Machine-learning estimates, not calculations

With ML-estimated r2SCAN+rVV10, we obtain for iridium monosilicide (101) [Pnma] on a tantalum diarsenide (10-1) [C2/m] substrate a work of interfacial separation of 2.83 J m⁻².
With ML-estimated r2SCAN+rVV10, we obtain for Pt3Te4(0001) [R-3m] on a Ti2AlC(0001) [P63/mmc] substrate a work of interfacial separation of 2.73 J m⁻².
Calculations on P21/c MoO2(010) on P213 RhSi(100) with ML-estimated r2SCAN+rVV10 yield a work of interfacial separation of 1.05 J m⁻².
With ML-estimated r2SCAN+rVV10, we obtain for Pnnm Pd2B(110) on Fm-3m GeTe(111) (remark: this method failed a lab check: work of separation) a work of interfacial separation of 1.5 J m⁻².